Estimated by a model fitted to DFT

Compound; Method; Remark; Result
P42/mnm RuO2(110) on Pmn21 Cu2MgSiS4(010); estimated r²SCAN+rVV10; this method failed a lab check: work of separation; work of interfacial separation 1.1 J/m2
Pr (0001) [P6_3/mmc] deposited on Ru5Si3 (010) [Pbam]; estimated r²SCAN+rVV10; -; work of interfacial separation 3.7 J/m2
P-31m Ta2N(10-10) on Pm-3m NbRh3(111); estimated r²SCAN+rVV10; -; work of interfacial separation 4.7 J/m2
I41/amd HfSiO4(110) on I4/mmm Li2CN2(101); estimated r²SCAN+rVV10; -; work of interfacial separation 0.5 J/m2
CaAg (010) [Cmcm] deposited on HfGe2 (021) [Cmcm]; estimated r²SCAN+rVV10; -; work of interfacial separation 1.7 J/m2
Pm-3m VIr3(100) on Pm-3m LaZn(111); estimated r²SCAN+rVV10; -; work of interfacial separation 3.9 J/m2
TbMg (110) [Pm-3m] deposited on Ta3N5 (001) [Cmcm]; estimated r²SCAN+rVV10; this method failed a lab check: work of separation; work of interfacial separation 2.7 J/m2
MgAl2O4 (100) [Fd-3m] deposited on Cu3NbSe4 (100) [P-43m]; estimated r²SCAN+rVV10; -; work of interfacial separation 0.9 J/m2
Ca (111) [Fm-3m] deposited on CaMg2As2 (10-11) [P-3m1]; estimated r²SCAN+rVV10; this method failed a lab check: work of separation; work of interfacial separation 0.8 J/m2
WSi2 (101) [I4/mmm] deposited on NbN (100) [Fm-3m]; estimated r²SCAN+rVV10; -; work of interfacial separation 2.5 J/m2
Ir (111)/MoO2 (010) interface; estimated r²SCAN+rVV10; this method has passed no lab check, and failed one on pairs that react; work of separation (WoS) 1.8 J/m2
UO2F2 (0001) [R-3m] deposited on Ar (111) [Fm-3m]; estimated r²SCAN+rVV10; -; work of interfacial separation 0.1 J/m2
CdSiAs2 (101) [I-42d] deposited on TiNiSn (110) [F-43m]; estimated r²SCAN+rVV10; -; work of interfacial separation 1.8 J/m2
Sr(111) on Ti-ended PbTiO3(100) (tetragonal perovskite structure); estimated r²SCAN+rVV10; this method failed a lab check: a work of adhesion's change between two substrates; work of separation (WoS) 2.3 J/m2
Fm-3m TiC(100) on F-43m BP(110); estimated r²SCAN+rVV10; this method failed a lab check: work of separation; work of interfacial separation 1.8 J/m2
Fm-3m ZrC(100) on P63/mmc Mo2GaC(10-12); estimated r²SCAN+rVV10; -; work of interfacial separation 2 J/m2
AgCuS (100) [Cmcm] deposited on SnSe (100) [Pnma]; estimated r²SCAN+rVV10; -; work of interfacial separation 0.3 J/m2
Nb3Se4 (10-10) [P6_3/m] deposited on Nb3Al2C (110) [P4_132]; estimated r²SCAN+rVV10; -; work of interfacial separation 2.1 J/m2
Sc2C (10-10) [P-3m1] deposited on Ba3SnO (100) [Pm-3m]; estimated r²SCAN+rVV10; -; work of interfacial separation 1.8 J/m2
Ge (111) [Fd-3m] deposited on Ba2PCl (0001) [R-3m]; estimated r²SCAN+rVV10; -; work of interfacial separation 0.7 J/m2
Ag (100) [Fm-3m] deposited on YZn (100) [Pm-3m]; estimated r²SCAN+rVV10; -; work of interfacial separation 2.4 J/m2
I4/mmm NbGa3(112) on Cmcm TiSi2(010); estimated r²SCAN+rVV10; -; work of interfacial separation 3.1 J/m2
GeTe (11-20) [R3m] deposited on MgCN2 (11-20) [R-3m]; estimated r²SCAN+rVV10; -; work of interfacial separation 0.6 J/m2
P-3m1 TiSe2(0001) on P-31m SrSb2O6(11-20); estimated r²SCAN+rVV10; this method failed a lab check: work of separation; work of interfacial separation 0.3 J/m2
Ni2Ge (100) [Pnma] deposited on NiGe (101) [Pnma]; estimated r²SCAN+rVV10; -; work of interfacial separation 2.8 J/m2
TaP (103) [I4_1md] deposited on Ru (0001) [P6_3/mmc]; estimated r²SCAN+rVV10; -; work of interfacial separation 4 J/m2
Dy (10-10) [P6_3/mmc] deposited on Pt5Se4 (001) [P2_1/c]; estimated r²SCAN+rVV10; -; work of interfacial separation 3.1 J/m2
Be (10-10) [P6_3/mmc] deposited on Pa (110) [I4/mmm]; estimated r²SCAN+rVV10; -; work of interfacial separation 3.4 J/m2
Au (111) [Fm-3m] deposited on Ni3N (0001) [P6_322]; estimated r²SCAN+rVV10; -; work of interfacial separation 3.4 J/m2
Sn (100)/baddeleyite-structured ZrO2 (111) interface; estimated r²SCAN+rVV10; this method failed a lab check: a work of adhesion's change between two substrates; work of separation (WoS) 0.5 J/m2
I4/mcm Ni2B(110) on Pm-3m Po(100); estimated r²SCAN+rVV10; -; work of interfacial separation 2.3 J/m2
I4/mcm W5Si3(110) on Cmcm YGe(111); estimated r²SCAN+rVV10; -; work of interfacial separation 2.8 J/m2